A neutral Se-site vacancy (VSe) in Al3ZnLa6AsSe13 (space group P3, #143) (under selenium-rich conditions) was studied in ML-r2SCAN meta-GGA, where its defect formation energy equals 3.27 eV.
Bi3Sb5Te2Se7S3(001) (space group P2_1/m, #11) was studied in ML-r2SCAN+rVV10, where its ionization energy equals 5.65 eV.
Within ML-r2SCAN+rVV10, monoclinic ZrS3(001) grown on cubic HfRu(110) (remark: this method failed a lab check) is found to have a work of separation of 2.70 J/m².
K4Zn2SnSi (space group Amm2) was studied in ML-r2SCAN meta-GGA, where its energy of formation equals -0.16 eV/atom.